# ML estimates for materials that may not exist

With ML-r²SCAN with HSE06's shift, we obtain for amorphous La0.51Hf0.2Si0.16Al0.13O0.754N0.617 (remark: a learned potential made the glass; this method failed a lab check) a refractive index at 633 nm of 2.23.
Calculations on substitutional Cl on the O site (Cl_O) in HfNb3O6 (R-3) (defect formation energy minimized over growth conditions) with ML-r²SCAN with HSE06 band edges (remark: further charges may be stable) yield a formation energy with Fermi level at valence band top (charge +1) of 0.8 eV.
Calculations on MgNpO4(OH)2 (P-1) with ML-r2SCAN yield a magnetisation of 0.09 T.
Calculations on RaMn2F6 (P-31m) with ML-r²SCAN+U yield an electron mass (along c) of 0.5 m_e.